Output of a DFT surrogate for materials that may not exist (not simulated directly).

| Compound | Space group | Functional | Magnetic moment [μ_B/atom] |
|---|---|---|---|
| tetragonal ScCo2Sb4Te2Ru3 | I-42d, No. 122 | ML-DFT (r2SCAN) | 0.001 |